About these data: all values are estimated by a machine-learned model of the named method and are neither calculated nor measured. Some random noise has been added.

The short answer is that the surrogate HSE06 pair stabilization energy (energy saved by combining two neutral defects into a neutral complex) for the first-neighbour pair formed by a single Na atom replacing Si and the Ag interstitial in silicon is about 2.8 eV.
[surrogate HSE06] The total vacancy-dopant binding energy for the Be2N2V complex in Ge (Fd-3m) (remark: all defects neutral) is about 4.5 eV.
Next is an interstitial S atom with the Cl_i defect as its nearest neighbour in silicon, where surrogate HSE06 puts the association energy (energy released on pairing, with all species neutral) at -0.04 eV.
System: a substitutional Zr atom paired with interstitial Ni at nearest-neighbour distance in germanium; functional: surrogate HSE06; pair binding strength (energy by which the neutral pair lies below its separate neutral constituents): 2.33 eV.
Estimated binding energy (separated minus paired, all defects neutral) for a complex of a single Fe atom replacing Si and the Ag-on-Si substitution at nearest-neighbour separation in SiGe, ordered as zinc blende (the real alloy is random) (surrogate HSE06): 0.3 eV.
Surrogate HSE06 | the nearest-neighbour configuration of Re on a host lattice site and one Mg atom in place of a host Ge atom in Ge | pair stabilization energy (energy saved by combining two neutral defects into a neutral complex) | 1.20 eV
For a single Zn3V defect in Ge (Fd-3m) with the Al_i defect attached, the trap binding energy (last interstitial only, all species neutral, positive if trapped) expected from surrogate HSE06 is 3.4 eV.
